ML-r2SCAN+rVV10 with HSE06 band edges predicts that Cmc21 Mg2PN3(100) on Pnma SrGd2O4(001) (remark: 4f levels left out) has a valence offset (film less substrate) of 1.62 eV.
ML-DFT-r2SCAN gives tetragonal WCe3N6 (space group #119) a mean electron effective mass of 23.5 electron masses.
ML-r2SCAN+rVV10 gives a-(La2O3)0.339(Nb2O5)0.209(Al2O3)0.191(TiO2)0.261 (remark: a learned potential made the glass) a formation energy of -3.40 eV/atom.
ML-r2SCAN+rVV10 predicts that tetragonal CuBaTeCl2F7 (space group #129) has a mean electron effective mass of 2.20 electron masses.
ML-DFT-r2SCAN gives cubic CuCa4 (space group #221) a plasma frequency of 3.88 eV.
ML-HSE06 with spin–orbit coupling predicts that the AlP1−xSbx (x = 0.625)/AlAs0.8125P0.125Sb0.0625 interface grown on InP(001) (remark: this method failed a lab check) has a hole barrier from the first layer into the second of 0.36 eV.
an ML model of a dielectric-dependent hybrid with spin–orbit coupling predicts that the β-Al0.75In0.5Ga0.75O3/β-(AlxGa1−x)2O3 (x = 0.125) interface grown on β-Al0.5Ga1.5O3(001) (remark: this method failed a lab check) has a hole barrier from the first layer into the second of 0.18 eV.
ML-DFT-r2SCAN predicts that amorphous SiO2/HfO2 with an oxide layer of 75% U and 25% B (remark: a learned potential made the glass; this method failed a lab check; the HfO2 is largely crystalline) has a threshold shift of -0.277 V.